Machine-learning estimates, not calculations

Formula  Theory  Remark  Work per unit area to separate the interface into two free surfaces [J/m2]
Cr (110)/Sb2Te2Se (0001) interface  ML-r2SCAN+rVV10  this method failed a lab check: work of separation  1.5
Bi2Ir2O7 (100)/MgSiN2 (010) interface  ML-r2SCAN+rVV10  this method failed a lab check: work of separation  2.1
Gd2BiO2 (001)/MgGeN2 (100) interface  ML-r2SCAN+rVV10  this method failed a lab check: work of separation  2.5
Fm-3m Au(110) on P-3m1 Zr5Te6(10-11)  ML-r2SCAN+rVV10  -  1.6